Within ML-DFT (r2SCAN), a (100)-oriented surface of CrBaO4 [No. 109] (from the bulk band edges) is found to have an ionization energy of 7.0 eV.
The point defect V(Se) in Zn2CdSiSe2S2 [No. 2] (defect formation energy minimized over growth conditions) was studied in ML-r2SCAN with HSE06 band edges (remark: further charges may be stable), where its formation energy with Fermi level in mid gap equals 1.8 eV.
Within an ML model of a dielectric-dependent hybrid with spin–orbit coupling, the Pb0.5Ca0.5SnO3/Pb0.5Sr0.5TiO3 interface on a (001) SrTiO3 substrate (remark: this method failed a lab check) is found to have an electron barrier from the first layer into the second of -0.7 eV.
Cu2GeSe3(010) (Cc) on top of MoO3(100) (Pnma) was studied in ML-r2SCAN+rVV10 (remark: this method failed a lab check), where its work of separation equals 0.4 J/m².
Within ML-DFT (r2SCAN), Na2TiF5 [No. 15] is found to have a shear modulus of 21 GPa.
Within ML-hybrid DFT (HSE06), CuGeP6W2O22 [No. 167] is found to have a predicted band gap of 1.0 eV.
a film of SiC(110) (F-43m) on GaSe(0001) (P-6m2) was studied in ML-r2SCAN+rVV10 with HSE06 band edges, where its valence offset (film less substrate) equals -0.9 eV.
Within ML-DFT (r2SCAN), the point defect V(Mg)× in Ba2CdMgO2Se2 [No. 156] (under magnesium-rich conditions) is found to have a defect formation energy of 6.1 eV.